Surrogate-model predictions

Cu replacing a Hf atom next to Sr replacing a Hf atom in monoclinic HfO2 was studied in ML-estimated HSE06 (remark: shallow levels aren't counted), where its ε(0/-1) − E_V equals 0.82 eV.